- Sr4P2O (I4/mmm): ML-DFT-r2SCAN ε_elec from r2SCAN 6.33
- K3BaCoHf4O12 (Pm): ML-DFT-r2SCAN ε_elec from r2SCAN 4.54
- Cs6O3Te2 (Pm-3m): ML-DFT-r2SCAN ε_elec from r2SCAN 3.63
- NaGeBiO₃ (P6₃): ML-DFT-HSE06 electronic contribution to the dielectric constant 4.32
- Ir₂BiSbSe₂ (P2₁): ML-DFT-HSE06 electronic contribution to the dielectric constant 16.6
- Ti₂SnO₆ (Pbcn): ML-DFT-r2SCAN ε_elec from r2SCAN 5.51
- Rh₄Ce₂Ba₇O₁₆ (P2₁): ML-PBE0 electronic contribution to the dielectric constant 5.02
- PbSc₄Mg₂La₂Se₁₂ (P3m1): ML-DFT-r2SCAN ε_elec from r2SCAN 7.45
- RbMgH3 (R-3m): ML-DFT-r2SCAN ε_elec from r2SCAN 3.20
- IrFeCaO₅ (P-1): ML-PBEsol+U electronic contribution to the dielectric constant 12.0
- SnNi₃O₅ (C2/c): ML-DFT-HSE06 electronic contribution to the dielectric constant 4.30
- Li₂CdAl₂C₅N₁₀ (C222): ML-DFT-r2SCAN ε_elec from r2SCAN 3.01
- ordered Ba₀.₁₂₅Ca₀.₈₇₅Ta₀.₈₇₅Nb₀.₁₂₅SbO₆ (P-1): ML-DFT-HSE06 electronic contribution to the dielectric constant 3.67
- Li4Mg(NH2)6 (C2221): ML-DFT-HSE06 electronic contribution to the dielectric constant 2.51
- AgRhSe2 (P63/mmc): ML-DFT-r2SCAN ε_elec from r2SCAN 13.8
- ScAsO₄ (scandium orthoarsenate) (I4₁/amd): ML-DFT-HSE06 electronic contribution to the dielectric constant 3.56
- VNbMnO₆ (Pmc2₁): ML-DFT-HSE06 electronic contribution to the dielectric constant 5.32
- Al2P4O13 (C2221): ML-DFT-r2SCAN ε_elec from r2SCAN 2.28
- WScCa₂O₆ (C2/m): ML-DFT-HSE06 electronic contribution to the dielectric constant 4.51
- Te₂SO₄F₆ (P2₁2₁2₁): ML-DFT-HSE06 electronic contribution to the dielectric constant 2.59
- MgBr₂ (magnesium dibromide) (P-3m1): ML-DFT-r2SCAN ε_elec from r2SCAN 3.21
- Ta₂InBiO₈ (P2/c): ML-DFT-r2SCAN ε_elec from r2SCAN 5.06
- Pb₄Ru₂Ta₄Dy₂O₂₁ (Cm): ML-PBEsol+U electronic contribution to the dielectric constant 7.55
- CrO₃ (chromium(VI) oxide) (R3c): ML-DFT-HSE06 electronic contribution to the dielectric constant 3.90
- ordered HgGe₀.₅Sn₀.₅P₂ (I-4): ML-DFT-r2SCAN electronic contribution to the dielectric constant 15.0
- Na3La3Al3SbO12 (P21): ML-r²SCANh electronic contribution to the dielectric constant 3.46
- Zr₃La₂SrBaK₂O₁₂ (P2₁/c): ML-DFT-HSE06 electronic contribution to the dielectric constant 3.80
- GaCuBaP₂ (P2₁/c): ML-DFT-r2SCAN ε_elec from r2SCAN 11.6
- AlKTe₂ (I4/mcm): ML-DFT-r2SCAN ε_elec from r2SCAN 5.59
- Sr4Ga4SnSe12 (P-421c): ML-DFT-r2SCAN ε_elec from r2SCAN 6.11
- BeCHF₂ (P-3m1): ML-DFT-r2SCAN ε_elec from r2SCAN 2.41
- antiperovskite Sr₃GeO (Pnma): ML-r²SCAN and r²SCAN+rVV10 electronic contribution to the dielectric constant 11.4